Surrogate-model predictions

film of P-3m1 Mg3Sb2(0001) on P6_3/mmc MoS2(0001) by surrogate r2SCAN+rVV10 → work per unit area to separate the interface into two free surfaces 0.39 J m-2
P-6m2 ZrTe(10-10) on Pnnm CuSe2(101) by surrogate r2SCAN+rVV10 → work per unit area to separate the interface into two free surfaces 0.32 J m-2
film of I-42d AgAlS2(110) on Fm-3m CdF2(111) by surrogate r2SCAN+rVV10 → work per unit area to separate the interface into two free surfaces 0.97 J m-2
Cmce Ga(001) on Fd-3m Pd13Te3(111) by surrogate r2SCAN+rVV10 → work per unit area to separate the interface into two free surfaces 3.24 J m-2
Al(001) on top of PdCoO2(01−12) by surrogate r2SCAN+rVV10 (remark: this method has passed no lab check, and failed one on pairs that react) → reversible work per unit area to separate the interface into two free surfaces 2.81 J m-2
film of Fm-3m ErSb(100) on Fm-3m NaI(100) by surrogate r2SCAN+rVV10 (remark: this method failed a lab check: work of separation) → work per unit area to separate the interface into two free surfaces 0.69 J m-2
film of Pm-3m YAg(100) on P-1 CaGe2O5(10-1) by surrogate r2SCAN+rVV10 (remark: this method failed a lab check: work of separation) → work per unit area to separate the interface into two free surfaces 4.05 J m-2
film of Fm-3m LaTe(100) on P6_3/mmc Ti3Al(10-10) by surrogate r2SCAN+rVV10 → work per unit area to separate the interface into two free surfaces 2.16 J m-2
Fddd Ag2SO4(011) on P31c Ge3N4(10-10) by surrogate r2SCAN+rVV10 → work per unit area to separate the interface into two free surfaces 1.75 J m-2
P63/mcm Hf5Si3(0001) on P63mc ZnS(0001)B by surrogate r2SCAN+rVV10 (remark: this method failed a lab check: work of separation) → work per unit area to separate the interface into two free surfaces 2.46 J m-2
film of P2_13 PdGa(100) on Fd-3m La2Sn2O7(100) by surrogate r2SCAN+rVV10 (remark: this method failed a lab check: work of separation) → work per unit area to separate the interface into two free surfaces 1.4 J m-2
film of Fm-3m TbTe(100) on P-3m1 Li2CeP2(0001) by surrogate r2SCAN+rVV10 (remark: this method failed a lab check: work of separation) → work per unit area to separate the interface into two free surfaces 0.54 J m-2
Zr(0001) on MoO2(100) (tugarinovite structure) by surrogate r2SCAN+rVV10 (remark: this method has passed no lab check, and failed one on pairs that react) → reversible work per unit area to separate the interface into two free surfaces 3.74 J m-2
film of Fm-3m LaMg3(111) on Fd-3m Ge(111) by surrogate r2SCAN+rVV10 (remark: this method failed a lab check: work of separation) → work per unit area to separate the interface into two free surfaces 2.3 J m-2
film of Pnma IrSi(101) on P4/mmm NbIr(101) by surrogate r2SCAN+rVV10 → work per unit area to separate the interface into two free surfaces 4.07 J m-2
film of P6_3/mmc TiSe(10-10) on P6_3/mmc Ho(10-11) by surrogate r2SCAN+rVV10 → work per unit area to separate the interface into two free surfaces 2.16 J m-2